{"formula": "K2GeTe3O12", "sg": "R-3m, No. 166", "xc": "ML-DFT-r2SCAN", "mean electron mass [electron masses]": 0.3}
{"formula": "Sc2O3Cu2", "sg": "Cmmm, No. 65", "case": "O–Sc antisite pair, charge: 0", "xc": "ML-DFT-r2SCAN", "energy to exchange two nearby atoms [eV]": 7.9}
{"formula": "amorphous Ga–Si–Te (9 at.% Ga, 10 at.% Si and 81 at.% Te)", "xc": "ML-r²SCAN+D3", "remark": "a learned potential made the glass", "formation energy [eV/atom]": 0.0}
{"formula": "bcc Na(100)/rhombohedral MgCN2(01-12) stack", "xc": "ML-r²SCAN+rVV10", "remark": "this method failed a lab check", "work of separation [J/m²]": 0.2}
{"formula": "W3Ru on amorphous Al2O3 with 4.5 O/nm² between them", "xc": "ML-DFT-r2SCAN", "remark": "a learned potential made the glass; this method failed a lab check", "effective work function [eV]": 4.7}
{"formula": "SrCdSb2", "sg": "P4/nmm, No. 129", "xc": "ML-DFT-r2SCAN", "plasma frequency [eV]": 3.9}
{"formula": "InAs/Ga0.3125In0.6875As, (001) orientation, at the in-plane lattice constant of GaSb", "xc": "ML-HSE06 with spin–orbit coupling", "remark": "this method failed a lab check", "hole barrier from the first layer into the second [eV]": -0.1}
{"formula": "La2AgIn8", "sg": "P4/mmm, No. 123", "xc": "ML-DFT-r2SCAN", "plasma frequency [eV]": 4.6}